Learned estimates of DFT results for materials that may not exist.

an ML model of a learned potential run on Ta2O5/Al2O3-doped SiO2 glass (13.6 mol% Ta2O5 and 9.9 mol% Al2O3) finished: density = 3.31 g/cm³
an ML model of a learned potential run on Si65Se35 glass finished: density = 3.34 g/cm³
an ML model of a learned potential run on Y2O3-SiO2-Al2O3 glass (25.4 mol% Y2O3 and 23.9 mol% Al2O3, balance SiO2) finished: density = 3.54 g/cm³
an ML model of a learned potential run on Al2O3/Y2O3-doped SiO2 glass (9.5 mol% Al2O3 and 2.2 mol% Y2O3) finished: density = 2.34 g/cm³
an ML model of a learned potential run on Te75Se13Si12 glass finished: density = 5.07 g/cm³
an ML model of a learned potential run on Si0.85Ti0.15O2 glass finished: density = 2.28 g/cm³
an ML model of a learned potential run on S39Se34Ge16Sb11 glass finished: density = 3.56 g/cm³
an ML model of a learned potential run on S50Te25Ge13Ga12 glass finished: density = 3.78 g/cm³
an ML model of a learned potential run on Te71As17Ge12 glass finished: density = 5.38 g/cm³
an ML model of a learned potential run on Te32Se31Ge21Si16 glass finished: density = 4.28 g/cm³
an ML model of a learned potential run on amorphous Y48Si33Ru14La5 oxide finished: density = 4.33 g/cm³
an ML model of a learned potential run on Si0.61Ta0.39OxNy glass (N/(N+O) = 0.18) finished: density = 4.37 g/cm³
an ML model of a learned potential run on Se61Ga27S12 glass finished: density = 4.22 g/cm³
an ML model of a learned potential run on amorphous Si73Al17Sc10 oxide finished: density = 2.36 g/cm³
an ML model of a learned potential run on TiO2-Ta2O5-SiO2 glass (22.9 mol% SiO2 and 14.3 mol% Ta2O5, balance TiO2) finished: density = 4.55 g/cm³
an ML model of a learned potential run on Ga37Se35As21Sb7 glass finished: density = 4.83 g/cm³